ML estimates for possibly hypothetical materials:

We ran ML-hybrid DFT (HSE06) on I on O's site in LaInO3 [Pnma] (remark: further charges may be stable) and found that its transition level ε(+1/0) measured from the VBM is 4.26 eV. When Re (0001) on top of NaCl (001) is calculated with ML-r²SCAN+rVV10 (remark: this method failed a lab check), the work of separation is 0.44 J m-2. We ran ML-DFT (r2SCAN) on orthorhombic HfO₂₄Sn₁₁ [Pmmm] and found that its estimated bandgap energy is 1.87 eV. We ran ML-r²SCAN+rVV10 on single-layer SnSe in contact with RhTe₂ and found that its work per unit area to rigidly separate the interface is 0.43 J m-2. When ZrTiSnO6 [Pna21] is calculated with ML-DFT (r2SCAN) (remark: without LO-TO splitting), the maximum zone-center phonon frequency (no LO-TO splitting) is 790 cm^-1. We ran ML-r²SCAN+rVV10 on Sn24H34N2O12 [P-1] and found that its electron effective mass m* is 0.88 m0. When the point defect Fe_La in rhombohedral LaO₃Y [R3̄c] is calculated with ML-hybrid DFT (HSE06) (remark: further charges may be stable), the transition level ε(0/-1) measured from the VBM is 2.87 eV. When monoclinic La₂MgNi [C2/m] is calculated with ML-DFT (r2SCAN), the formation energy from the elements is -0.16 eV per atom.